ML estimates for real and hypothetical materials (not simulated directly)

compound, space group, case, method, remark, result
"a-Si:H (64 at.% Si and 36 at.% H, 2.048 g/cc)", -, -, ML-r²SCAN+rVV10, a learned potential made the glass, Young's modulus 73 GPa
Ba2RuGeS6, "Fm-3m, No. 225", -, ML-r²SCAN+U, -, plasma frequency 1.73 eV
ZnBe2Se3, "Cc, No. 9", "Al_Zn, in the growth that favours it most", ML-r²SCAN with HSE06 band edges, further charges may be stable, formation energy with Fermi level in mid gap 0.27 eV
Ca2ZnSi2O7, P-421m, -, "ML-r²SCAN+U, with HSE06's ε∞", -, static dielectric constant 10.4